Surrogate-model predictions

compound, symmetry, system, method, remark, position of the -1/-3 level above the VBM [eV]
monoclinic HfO2, P21/c, F on O's site next to interstitial Be, ML-estimated HSE06, shallow levels aren't counted, 5.61